Estimated by a model fitted to DFT

{"compound": "P4/mbm Ta3B2(111) on Fm-3m Au(110)", "method": "ML-predicted r²SCAN+rVV10", "work of separation [J/m²]": 3.69}
{"compound": "Ca (110) grown on Si3Ge (112) [diamond structure (110)]", "method": "ML-predicted r²SCAN+rVV10", "remark": "this method failed a lab check: work of separation", "work of separation [J/m²]": 2.85}
{"compound": "Sr2TiO4 (001) grown on Ge (110)", "method": "ML-predicted r²SCAN+rVV10", "work of separation [J/m²]": 0.81}
{"compound": "ThTe (110) grown on Ge (100)", "method": "ML-predicted r²SCAN+rVV10", "remark": "this method failed a lab check: work of separation", "work of separation [J/m²]": 1.64}
{"compound": "Ba4Sb2O (101) grown on InNbO4 (010)", "method": "ML-predicted r²SCAN+rVV10", "work of separation [J/m²]": 1.18}
{"compound": "Ca3VN3 (100) grown on MgPdF6 (01-12)", "method": "ML-predicted r²SCAN+rVV10", "work of separation [J/m²]": 4.93}
{"compound": "Cu3Au (111) bonded to MgF2 (101)", "method": "ML-predicted r²SCAN+rVV10", "remark": "this method failed a lab check: a work of adhesion's change between two substrates", "work of separation [J/m²]": 0.63}
{"compound": "HoRh (111) grown on LiI (110)", "method": "ML-predicted r²SCAN+rVV10", "remark": "this method failed a lab check: work of separation", "work of separation [J/m²]": 0.88}
{"compound": "I4/mcm CoSn2(110) on Pnma BaCO3(100)", "method": "ML-predicted r²SCAN+rVV10", "remark": "this method failed a lab check: work of separation", "work of separation [J/m²]": 0.53}
{"compound": "NaF (100) grown on MgSiN2 (010)", "method": "ML-predicted r²SCAN+rVV10", "work of separation [J/m²]": 0.6}
{"compound": "Pm-3m YAg(111) on P3121 BeF2(10-10)", "method": "ML-predicted r²SCAN+rVV10", "remark": "this method failed a lab check: work of separation", "work of separation [J/m²]": 1.24}
{"compound": "Zr5Si3 (0001) grown on AlP (111)A", "method": "ML-predicted r²SCAN+rVV10", "remark": "this method failed a lab check: work of separation", "work of separation [J/m²]": 2.79}
{"compound": "NiSi2 (111) grown on CuInSe2 (101)", "method": "ML-predicted r²SCAN+rVV10", "remark": "this method failed a lab check: work of separation", "work of separation [J/m²]": 1.06}
{"compound": "BaSe (100) grown on LaN (100)", "method": "ML-predicted r²SCAN+rVV10", "work of separation [J/m²]": 0.52}
{"compound": "CaZrO3 (010) grown on GaP (110)", "method": "ML-predicted r²SCAN+rVV10", "work of separation [J/m²]": 1.13}
{"compound": "Na (110) bonded to V-terminated V3Si (111)", "method": "ML-predicted r²SCAN+rVV10", "remark": "this method has passed no lab check, and failed one on pairs that react", "work of separation [J/m²]": 1.3}